Please note that all values here are machine-learned estimates of the indicated method's results, not actual calculations or measurements. Some random noise has been added.

Evaluating the binding energy (drop in energy from two distant neutral defects to one neutral pair) for single-layer WSe2 containing one Nb atom in place of a host W atom and a single W vacancy as nearest neighbours with estimated HSE gives 0.6 eV.
If you need the binding energy (positive if they attract) (between neutral defects) for the Sc-H pair (Scᵢ–H_O) in rutile germanium(IV) oxide (P4₂/mnm, tetragonal), estimated HSE gives 0.96 eV.
The estimated HSE number for the E_b for neutral defects (positive means attraction) of a nearest-neighbor Cl_Se–Ru_i pair in 2H-tungsten diselenide is -0.03 eV.
Applied to the B-La pair (B_Ti–La_Ti) in rutile TiO₂, estimated HSE gives the binding energy of the complex (> 0 is attractive) for neutral defects as about 1.0 eV.
If estimated HSE is used for the Br-Br pair (Br(P)–Br(P)) in GaP, the resulting binding energy (positive if they attract) (between neutral defects) is 0.0 eV.
Next is an adsorbed H atom immediately neighbouring the Sb-on-S substitution in single-layer MoS2 (remark: all defects neutral), where estimated HSE puts the defect-defect binding energy at 1.6 eV.
Estimated HSE binding energy of the complex (energy cost of separating the pair) for neutral defects for Mg on Be's site next to interstitial Cr in wurtzite BeO (P63mc): 1.0 eV.
The estimated HSE result for the binding energy (positive if they attract) (between neutral defects) of P on O's site next to interstitial Sc in HfO2 (Pca21) is 4.0 eV.
Estimated HSE predicts the association energy for neutral defects (energy released on pairing) for Ge substituting for In adjacent to interstitial S (Ge_{In}–Sᵢ) in bixbyite In₂O₃ (Ia3̄) to be 1.3 eV.
Checked the estimated HSE E$_{b}$ (neutral pair from neutral constituents, energy released on pairing) for substitutional Cr on the Ga site complexed with substitutional N on the Sb site in zincblende gallium(III) antimonide (F$\bar{4}$3m) and got 1.2 eV.
Method: estimated HSE; property: binding energy E$_b$ for neutral pair from neutral constituents (energy released on pairing); structure: a Pt$_{\mathrm{Ga}}$-C$_{\mathrm{i}}$ pair in beta-gallia; value: about 1.3 eV.
Based on estimated HSE, the binding energy (neutral pair from neutral constituents, positive = bound) for S on N's site next to interstitial Mn in wurtzite AlN (P63mc) is estimated at about 0.7 eV.
Next is the Ti–Cu complex (Ti_i–Cu_i) in B4 OZn, where estimated HSE puts the binding energy Eb for neutral defects (positive = bound) at about 0.6 eV.
Our estimated HSE estimate of the binding energy for neutral pair from neutral constituents (> 0 is attractive) for the (Bᵢ–Niᵢ) defect complex in CdTe is 2.12 eV.
Evaluating the binding energy Eb (positive means attraction) for neutral pair from neutral constituents for a C_Ce-Cᵢ pair in fluorite cerium dioxide with estimated HSE gives 6.7 eV.
In the estimated HSE description of the S–Zr complex (S_O–Zrᵢ) in monoclinic HfO₂, the E_bind (positive means attraction) for neutral pair from neutral constituents is 0.61 eV.
When S on O's site next to interstitial Pd in wurtzite ZnO (P63mc) is treated with estimated HSE, the binding energy for neutral defects (positive if bound) is about 0.4 eV.
